Estimated by a model fitted to DFT

ML-DFT-r2SCAN run on ordered crystalline ZnGaInO4, interstitial tantalum (Ta_i) diffusion, doubly positive finished: migration barrier = 1.08 eV
estimated DFT-HSE06 run on C (Fd-3m, cubic), substitutional magnesium atom next to copper at an interstitial site finished: pair binding energy for neutral defects (> 0 is attractive) = 4.75 eV
ML-DFT-HSE06 run on wurtzite GaN (P63mc), Mg on Ga's site next to Sr on Ga's site (remark: shallow levels aren't counted) finished: (-/2-) charge transition level above the VBM = 1.38 eV
ML-estimated DFT-HSE06 run on 2H-WS2 (P6_3/mmc, hexagonal), fluorine on the sulfur site next to titanium on the tungsten site (remark: shallow levels aren't counted) finished: (0/-) charge transition level above the VBM = 0.19 eV
ML-predicted DFT-HSE06 run on rutile SnO2 (P4_2/mnm, tetragonal), niobium on the tin site next to chlorine at an interstitial site finished: pair binding energy for (Nb_Sn–Cl_i)^•• from Nb_Sn^• + Cl_i^• (> 0 is attractive) = -0.05 eV
ML-estimated DFT-HSE06 run on 4H-SiC, indium on the carbon site next to nitrogen on the carbon site (remark: shallow levels aren't counted) finished: (+/0) charge transition level below the CBM = 1.99 eV
surrogate DFT-HSE06 run on alpha-Al2O3 (R-3c), Be on Al's site next to Ti on Al's site finished: pair binding energy for E_F at midgap (> 0 is attractive) = 0.77 eV
estimated DFT-HSE06 run on ferroelectric orthorhombic HfO2, phosphorus on the oxygen site next to copper at an interstitial site (remark: shallow levels aren't counted) finished: (4+/2+) charge transition level above the VBM = 2.21 eV
estimated DFT-HSE06 run on α-quartz SiO2 (P3221), Sn on Si's site next to Zn on Si's site (remark: shallow levels aren't counted) finished: (+/0) charge transition level above the VBM = 0.34 eV
surrogate DFT-HSE06 run on monoclinic ZrO2 (P21/c), C on Zr's site next to N on O's site finished: pair binding energy for (C_Zr–N_O)′′′ from C_Zr′′ + N_O′ (> 0 is attractive) = 0.36 eV
ML-predicted DFT-HSE06 run on aluminum nitride (AlN), titanium on the aluminum site next to oxygen at an interstitial site (remark: shallow levels aren't counted) finished: (+/-) charge transition level above the VBM = 2.35 eV
ML-predicted DFT-HSE06 run on Si, substitutional silver atom next to fluorine at an interstitial site (remark: shallow levels aren't counted) finished: (+/0) charge transition level below the CBM = 0.7 eV
ML-predicted DFT-HSE06 run on zinc oxide (ZnO), germanium on the zinc site next to germanium on the zinc site finished: pair binding energy for (Ge_Zn–Ge_Zn)^•••• from Ge_Zn^•• + Ge_Zn^•• (> 0 is attractive) = -1.64 eV
ML-DFT-HSE06 run on zinc-blende SiGe, oxygen on the germanium site next to hydrogen at an interstitial site, long-range-ordered alloy finished: pair binding energy for E_F at the VBM (> 0 is attractive) = 1.21 eV
ML-DFT-HSE06 run on α-quartz GeO2 (P3_121, trigonal), niobium on the germanium site next to lithium at an interstitial site finished: pair binding energy for (Nb_Ge–Li_i)^•• from Nb_Ge^• + Li_i^• (> 0 is attractive) = -0.58 eV
estimated DFT-HSE06 run on HfSiO4 (I41/amd), Fe on Si's site next to interstitial Na finished: pair binding energy for (Fe_Si–Na_i)^× from Fe_Si′ + Na_i^• (> 0 is attractive) = 0.74 eV